# Approximate values from a learned model for possibly hypothetical materials (not simulated directly)

At the ML-r²SCAN level, Sc10Si3P9Pt2 (space group Pm-3m, No. 221) shows a R(650 nm) of 44 %.
At the ML-r²SCAN level, MgAl3PTe4 (space group P1, No. 1) shows a mass density of 4.0 g cm⁻³.
According to ML-r2SCAN+rVV10 shifted to the HSE06 gap, osmium(VII) oxide pentafluoride (space group Pna2_1, No. 33) has an ideal solar conversion efficiency of a 0.5 micron thick PV cell without phonon-assisted absorption of 5 %.
According to ML-r²SCAN, CaMnSiO5 (space group C2/c, No. 15) has an estimated dE_g/d ln V of -6.2 eV.